a-(Sc2O3)0.82(Al2O3)0.18 | ML-r2SCAN meta-GGA (remark: a learned potential made the glass) | formation energy: -3.4 eV/atom
monoclinic Cu2AsO4F (space group No. 15), Cu vacancy diffusion, ion charge: 2, path: the easiest | ML-HSE06 on a learned potential's paths | migration barrier: 1.0 eV
Rb3PaU2O9 (space group P-3m1), N on O's site | ML-HSE06 hybrid DFT (remark: further charges may be stable) | transition level above valence band (0/-1): 1.5 eV
amorphous In60Ga25As15 oxide | ML-r²SCAN+rVV10 (remark: a learned potential made the glass) | Young's modulus: 103 GPa
rhombohedral Ca5O4S (space group No. 166) | ML-r2SCAN meta-GGA (remark: without LO-TO splitting) | highest zone-center phonon frequency: 493 cm⁻¹
cubic Ag (space group No. 225), single manganese impurity atom | ML-r2SCAN meta-GGA | heat of solution from its element: 0.2 eV
tetragonal Cu3InGe2As3(213) surface (space group No. 122) | ML-r²SCAN+rVV10 | work function: 4.8 eV
tetragonal Ru2K4OF10 (space group No. 139), Sr substitutional on K, growth conditions most conducive to defect formation | ML-r²SCAN with HSE06 band edges (remark: further charges may be stable) | formation energy with Fermi level in mid gap: 0.2 eV